ML estimates (not calculations)

ML-PBEsol run on tetragonal Pd₈Si in I4/mmm, no. 139, (001) face finished: E_surf = 1.77 J m⁻²
ML-r²SCAN run on tetragonal Y₂CoPt₃Al₄ in P4̄m2, no. 115, (001) face finished: E_surf = 1.64 J m⁻²
ML-r²SCAN run on monoclinic Be₄Al₂Ge₃SiN₁₀ in P2₁, no. 4, (001) face finished: E_surf = 2.07 J m⁻²
ML-r²SCAN run on monoclinic ScZrGaAl in P2/m, no. 10, (100) face finished: E_surf = 1.39 J m⁻²